Estimates for ideal, clean interfaces

ML-r²SCAN+rVV10 run on Fm-3m Ir(100) on Pa-3 PtP2(100) (remark: this method failed a lab check: work of separation) finished: work of separation = 3.89 J m-2
ML-r²SCAN+rVV10 run on orthorhombic ZrGe₂(001)/ε-GaSe(0001) stack (remark: this method failed a lab check: work of separation) finished: work of separation = 0.44 J m-2